# Properties predicted by machine learning for possibly hypothetical materials (not calculations)

CdSe/In0.3125Al0.5625Ga0.125P0.625Sb0.375 interface (substrate: GaSb(001))
functional: ML-HSE06+SOC
remark: this method failed a lab check
CBO (In0.3125Al0.5625Ga0.125P0.625Sb0.375 − CdSe): 0.8 eV

C8H8N2I2 (space group C2/m, No. 12)
functional: ML-r2SCAN+rVV10
CBM effective mass: 3 m_e

Ba2SiSb4S10 (space group P42/mbc, No. 135), Al on the Si site (Al_Si)
functional: ML-r2SCAN+rVV10 with HSE06 band edges
remark: further charges may be stable
(-/0) thermodynamic transition level above the valence band edge: 0.1 eV

NaBi(TeO4)2 (space group P-1, No. 2)
functional: ML-r2SCAN
formation energy: -1.2 eV per atom